{"compound": "amorphous As86Sc14 oxynitride with 22% N", "method": "ML-DFT-r2SCAN", "remark": "a learned potential made the glass", "energy of formation [eV per atom]": -1.7}
{"compound": "Ga–Sb–Te glass (22 at.% Ga, 10 at.% Sb and 68 at.% Te)", "method": "ML-r2SCAN+D3", "remark": "a learned potential made the glass", "energy of formation [eV per atom]": -0.1}